the MgS/Al0.5In0.5As interface, coherently strained to (001)-oriented AlAs0.9375P0.0625 was studied in ML-HSE06 with spin–orbit coupling (remark: this method failed a lab check), where its ΔE_v (first layer relative to the second layer) equals -2.43 eV.
In0.3125Ga0.6875As0.375Sb0.625/In0.4375Al0.5625As on MgS0.5625Se0.4375(001) was studied in ML-HSE06 with spin–orbit coupling (remark: this method failed a lab check), where its ΔE_v (first layer relative to the second layer) equals 1.06 eV.
the Ga0.3125Al0.6875As/Ge interface, coherently strained to (001)-oriented Ge was studied in ML-HSE06 with spin–orbit coupling (remark: this method failed a lab check), where its ΔE_v (first layer relative to the second layer) equals -1.00 eV.
Within ML-HSE06 with spin–orbit coupling, the In0.3125Ga0.6875As0.1875Sb0.8125/AlSb0.6875As0.3125 interface, coherently strained to (001)-oriented GaSb (remark: this method failed a lab check) is found to have a ΔE_v (first layer relative to the second layer) of 0.50 eV.
Within ML-HSE06 with spin–orbit coupling, Al0.75Ga0.25N/In0.375Ga0.625N on GaN(10−10) (remark: this method failed a lab check) is found to have a ΔE_v (first layer relative to the second layer) of -0.75 eV.
Within ML-HSE06 with spin–orbit coupling, the CdSe0.4375S0.5625/Al0.625In0.375As interface, coherently strained to (110)-oriented ZnTe (remark: this method failed a lab check) is found to have a ΔE_v (first layer relative to the second layer) of -0.94 eV.
the MgTe0.5625S0.4375/Mg0.5625Hg0.4375Se interface, coherently strained to (001)-oriented InP was studied in ML-HSE06 with spin–orbit coupling (remark: this method failed a lab check), where its ΔE_v (first layer relative to the second layer) equals 0.30 eV.
Within ML-HSE06 with spin–orbit coupling, the In0.625Al0.25Ga0.125As/AlSb0.5625As0.4375 interface, coherently strained to (110)-oriented GaAs0.5625Sb0.4375 (remark: this method failed a lab check) is found to have a ΔE_v (first layer relative to the second layer) of -0.16 eV.
Within ML-HSE06 with spin–orbit coupling, the Ga0.75In0.25As/Ge interface, coherently strained to (001)-oriented GaAs (remark: this method failed a lab check) is found to have a ΔE_v (first layer relative to the second layer) of -0.44 eV.
Within ML-HSE06 with spin–orbit coupling, In0.8125Al0.1875P/Hg0.25Zn0.25Cd0.1875Mg0.3125Se on InP(001) (remark: this method failed a lab check) is found to have a ΔE_v (first layer relative to the second layer) of 0.33 eV.
Within ML-HSE06 with spin–orbit coupling, the Ga0.4375In0.5625As/Al0.6875In0.3125P interface, coherently strained to (001)-oriented GaSb (remark: this method failed a lab check) is found to have a ΔE_v (first layer relative to the second layer) of 0.43 eV.
Within ML-HSE06 with spin–orbit coupling, the InAs/Ga0.1875In0.8125As interface, coherently strained to (001)-oriented AlAs0.25Sb0.75 (remark: this method failed a lab check) is found to have a ΔE_v (first layer relative to the second layer) of 0.01 eV.
the Al0.0625Ga0.9375As0.3125P0.6875/GaP0.625As0.375 interface, coherently strained to (001)-oriented GaAs0.8125Sb0.1875 was studied in ML-HSE06 with spin–orbit coupling (remark: this method failed a lab check), where its ΔE_v (first layer relative to the second layer) equals -0.05 eV.
Within ML-HSE06 with spin–orbit coupling, the In0.5Al0.125Ga0.375As0.6875P0.3125/Al0.6875Ga0.3125As0.875P0.125 interface, coherently strained to (001)-oriented InP (remark: this method failed a lab check) is found to have a ΔE_v (first layer relative to the second layer) of 0.08 eV.
Within ML-HSE06 with spin–orbit coupling, GaAs0.5Sb0.5/Cd0.4375Mg0.5625S0.375Se0.625 on InP(001) (remark: this method failed a lab check) is found to have a ΔE_v (first layer relative to the second layer) of 1.89 eV.
Si/Si on GaAs(001) was studied in ML-HSE06 with spin–orbit coupling (remark: this method failed a lab check), where its ΔE_v (first layer relative to the second layer) equals 0.00 eV.
Within ML-HSE06 with spin–orbit coupling, Al0.8125Ga0.1875As0.6875P0.3125/In0.5625Al0.4375P on InP(001) (remark: this method failed a lab check) is found to have a ΔE_v (first layer relative to the second layer) of 0.22 eV.
the In0.6875Ga0.3125As0.1875P0.8125/Al0.625Ga0.375As0.25Sb0.75 interface, coherently strained to (110)-oriented GaAs was studied in ML-HSE06 with spin–orbit coupling (remark: this method failed a lab check), where its ΔE_v (first layer relative to the second layer) equals -0.90 eV.
InAs0.875Sb0.125/In0.6875Al0.125Ga0.1875As0.6875Sb0.3125 on InP(110) was studied in ML-HSE06 with spin–orbit coupling (remark: this method failed a lab check), where its ΔE_v (first layer relative to the second layer) equals -0.06 eV.
Within ML-HSE06 with spin–orbit coupling, the In0.75Ga0.25As0.9375Sb0.0625/Ga0.75In0.25Sb interface, coherently strained to (001)-oriented GaSb (remark: this method failed a lab check) is found to have a ΔE_v (first layer relative to the second layer) of -0.53 eV.
Within ML-HSE06 with spin–orbit coupling, the Al0.4375Ga0.5625As0.4375Sb0.5625/Al0.5In0.5P interface, coherently strained to (001)-oriented In0.0125Al0.9875As (remark: this method failed a lab check) is found to have a ΔE_v (first layer relative to the second layer) of 1.29 eV.
Within ML-HSE06 with spin–orbit coupling, the AlAs0.75P0.125Sb0.125/Ge0.96875Si0.03125 interface, coherently strained to (110)-oriented GaAs (remark: this method failed a lab check) is found to have a ΔE_v (first layer relative to the second layer) of -1.00 eV.
Within ML-HSE06 with spin–orbit coupling, the In0.0625Al0.25Ga0.6875As/Al0.125In0.875As interface, coherently strained to (001)-oriented GaAs (remark: this method failed a lab check) is found to have a ΔE_v (first layer relative to the second layer) of -0.34 eV.
Within ML-HSE06 with spin–orbit coupling, the AlP0.9375As0.0625/GaAs interface, coherently strained to (110)-oriented Ge (remark: this method failed a lab check) is found to have a ΔE_v (first layer relative to the second layer) of -0.92 eV.
the Hg0.5625Cd0.4375S0.375Te0.625/Cd0.75Hg0.25Se interface, coherently strained to (001)-oriented In0.25Ga0.75Sb was studied in ML-HSE06 with spin–orbit coupling (remark: this method failed a lab check), where its ΔE_v (first layer relative to the second layer) equals 0.48 eV.
Within ML-HSE06 with spin–orbit coupling, Al0.125Ga0.875As0.125Sb0.875/Zn0.4375Cd0.3125Mg0.25Se on Zn0.625Cd0.375Se(001) (remark: this method failed a lab check) is found to have a ΔE_v (first layer relative to the second layer) of 1.86 eV.
Si0.625Ge0.375/Si0.15625Ge0.84375 on Ge(001) was studied in ML-HSE06 with spin–orbit coupling (remark: this method failed a lab check), where its ΔE_v (first layer relative to the second layer) equals -0.25 eV.
Within ML-HSE06 with spin–orbit coupling, the Zn0.625Mg0.375S0.375Se0.625/In0.125Ga0.875P0.8125Sb0.1875 interface, coherently strained to (001)-oriented GaAs (remark: this method failed a lab check) is found to have a ΔE_v (first layer relative to the second layer) of -1.37 eV.
Within ML-HSE06 with spin–orbit coupling, the Ge/Al0.125Ga0.875As0.625Sb0.375 interface, coherently strained to (001)-oriented InP (remark: this method failed a lab check) is found to have a ΔE_v (first layer relative to the second layer) of 0.40 eV.
the Cd0.75Zn0.25Se/Zn0.125Cd0.6875Mg0.1875Se interface, coherently strained to (110)-oriented InP was studied in ML-HSE06 with spin–orbit coupling (remark: this method failed a lab check), where its ΔE_v (first layer relative to the second layer) equals 0.13 eV.
AlP/Al0.8125Ga0.1875As on GaAs(001) was studied in ML-HSE06 with spin–orbit coupling (remark: this method failed a lab check), where its ΔE_v (first layer relative to the second layer) equals -0.46 eV.
the Hg0.1875Zn0.8125S0.9375Se0.0625/Zn0.875Cd0.125S0.1875Se0.8125 interface, coherently strained to (001)-oriented ZnSe was studied in ML-HSE06 with spin–orbit coupling (remark: this method failed a lab check), where its ΔE_v (first layer relative to the second layer) equals -0.25 eV.